According to ML-r2SCAN, the (1 0 3) ScGa2Al3 surface (space group P4/mmm, tetragonal) has a r²SCAN adsorption energy of O of -1.91 eV.
According to ML-RPBE, the (1 1 2) ZnCuO2 surface (space group I-42d, tetragonal) has an energy of oxygen adsorption with the revised Perdew–Burke–Ernzerhof (RPBE) functional of 2.45 eV.
According to an ML model of the study of adsorption in HSE06 (starting from r2SCAN's structures), the (0001) Sn5Te6 surface (space group R-3m, rhombohedral) has an adsorption energy E_ads of H at the HSE06 level of 0.59 eV.
According to ML-RPBE, the (110) surface of BeAl2Ge2As4 (space group P-4) has an energy of oxygen adsorption with the revised Perdew–Burke–Ernzerhof (RPBE) functional of -0.48 eV.
According to ML-r2SCAN, the (20-1) surface of Zr2SnO2 (space group C2/m) has a r2SCAN-calculated adsorption energy E_ads for CO of -1.01 eV.
At the ML model of the study of adsorption in HSE06+D4 (starting from r2SCAN's structures) level, the (1 0 2) SrBeTe2 surface (space group I-42d, tetragonal) shows a ΔE_O* (HSE06+D4) of 0.15 eV.
At the ML-RPBE level, the (1 0 0) ZnB2O4 surface (space group Fd-3m, cubic) shows a *CO adsorption energy ΔE from RPBE of -0.37 eV.
According to ML-r2SCAN, the (0 0 1) Pd9Cu2Au surface (space group P4/mmm, tetragonal) has a r²SCAN adsorption energy of H of -0.56 eV.